Approximate values from a learned model for real and hypothetical materials (not simulated directly):

Crystal & Symmetry & Functional & Estimated V(dE_g/dV) [eV] \\
\hline
HfTa2O7 & P21/c & ML-DFT (r2SCAN) & -3.16 \\